Surrogate-model predictions

Crystal; Theory; Remark; Result
bcc Cs(100) on a WC-type ZrTe(10-10) substrate; ML-estimated r2SCAN+rVV10; -; work per unit area to separate the interface into two free surfaces 0.84 J m⁻²
BeO(11−20) covered by Sr(111); ML-estimated r2SCAN+rVV10; this method failed a lab check: a work of adhesion's change between two substrates; reversible work per unit area to separate the interface into two free surfaces 0.45 J m⁻²
P63/mmc Zr2InN(0001) on R32 Ni3S2(10-11); ML-estimated r2SCAN+rVV10; -; work per unit area to separate the interface into two free surfaces 3.87 J m⁻²
I4/m Ba2CaWO6(110) on I4/mmm Ba2SnO4(001); ML-estimated r2SCAN+rVV10; -; work per unit area to separate the interface into two free surfaces 2.12 J m⁻²
Pm-3m TbZn(100) on P63/mmc Zr(0001); ML-estimated r2SCAN+rVV10; -; work per unit area to separate the interface into two free surfaces 3.05 J m⁻²
cubic SrTl(110) on a monoclinic CuAl(001) substrate; ML-estimated r2SCAN+rVV10; -; work per unit area to separate the interface into two free surfaces 2.15 J m⁻²
half-Heusler LiZnN(110) on an orthorhombic CaCl2(010) substrate; ML-estimated r2SCAN+rVV10; -; work per unit area to separate the interface into two free surfaces 0.48 J m⁻²
γ′-Cu3Al(021) on a cubic Co2MnGa(100) substrate; ML-estimated r2SCAN+rVV10; -; work per unit area to separate the interface into two free surfaces 3.67 J m⁻²